Estimates, from a fitted model

Table. ML-estimated fusion temperature [kelvins].
Rb11Nd3Mn2Br24 is 853
CoV is 1771
Ga2S6SnZn is 1222
As2LaPt2 is 1755
BiAsO is 901
HgLu4Ni15 is 1595
Sb2Co3Se2 is 1159
Br5Hg2K (P21/c) is 533
EuF4Tl is 1091
Ca7Zn3 is 847
As2Sc is 1436
InRe2Sm6 is 1285
InO is 1596
Co2Sn3 is 1144
Tl9BiSe6 is 800
Na3Te (Fm-3m) is 1064
BiCu2O6V (Cmc21) is 1206
O7Os2 (P212121) is 411
Cs12C23S4NO6F3 is 813
Ga2N is 1148
As2Cs2S6Sn is 793
O2Sm is 2402
LiSiRh is 1426
BaCr2Sn2 is 1329
Lu2Zn is 1324
CuGe is 735
I3N is 306
L12 AuNi3 is 1478